Estimated by a model fitted to DFT

Calculations on Li on Si's site next to P on Si's site in orthorhombic Si2N2O with estimated HSE06 (remark: shallow levels aren't counted) yield a E_C − ε(0/-1) of 4.7 eV.
With estimated HSE06, we obtain for a W atom occupying a Zr site paired with an extra, interstitial Fe atom in monoclinic ZrO2 a binding energy for W_Zr(0) + Fe_i(+1) → W_Zr–Fe_i(+1) of 0.38 eV.
Calculations on the nearest-neighbour pair of Si occupying one C site and a single Si vacancy in 4H-SiC with ML-estimated HSE06 yield an energy released by the reaction Si_C(0) + v_Si(0) → Si_C–v_Si(0) of 2.62 eV.
With surrogate HSE06, we obtain for the Be_B-Li_B complex in c-BN (remark: shallow levels aren't counted) a 0/-1 charge-state transition energy above the VBM of 0.92 eV.
Calculations on substitutional Fe on the Al sublattice next to a W atom occupying an Al site in corundum (Al2O3) with estimated HSE06 (remark: shallow levels aren't counted) yield a -2/-3 thermodynamic level (from VBM) of 7.59 eV.
With estimated r2SCAN, we obtain for interstitially diffusing Ba in charge state +2 in Y2O3 in Ia-3 (bixbyite) a diffusion barrier of 1.89 eV.
Calculations on a complex of Cu substituting for Ga and K substituting for Ga in zinc-blende GaAs with surrogate HSE06 yield a stabilization energy of the pair in Cu_Ga(-1) + K_Ga(0) → Cu_Ga–K_Ga(-1) of 0.52 eV.
Calculations on the +2 state of Sn_int in In2O3 (bixbyite) with ML-estimated r2SCAN yield an activation energy for migration of 1.29 eV.
With estimated HSE06, we obtain for the Y_Ga-V_O complex in β-Ga2O3 a fixed-charge binding energy for Y_Ga(0) + v_O(+2) → Y_Ga–v_O(+2) of 0.21 eV.
Calculations on the K_Ir–V_Ir complex in fcc Ir with ML-estimated r2SCAN yield a migration barrier of 2.68 eV.
With ML-estimated HSE06, we obtain for the nearest-neighbour pair of F occupying one N site and the N_i defect in wurtzite GaN an energy lowering upon pairing, F_N(+2) + N_i(0) → F_N–N_i(+2) of 0.75 eV.
With estimated HSE06, we obtain for S(i) in charge state -2 in cuprite Cu2O an energy barrier for diffusion (excluding formation) of 0.39 eV.